Learned estimates of DFT results for possibly hypothetical materials (not simulated directly).

ML-r²SCAN shifted to the HSE06 gap+SOC run on BiCs₂Mg₂Sb (space group P4mm) finished: birefringence Δn at 589 nm = 0.202
ML-r²SCAN+rVV10 shifted to the HSE06 gap run on CCa₂I₂N₂ (space group C2/m) finished: birefringence Δn at 589 nm = 0.246
ML-r²SCAN shifted to the HSE06 gap run on SnSeS (space group Fdd2) finished: birefringence Δn at 589 nm = 0.073
ML-r²SCAN shifted to the HSE06 gap+SOC run on HfUO5 (space group C2/c) finished: birefringence Δn at 589 nm = 0.155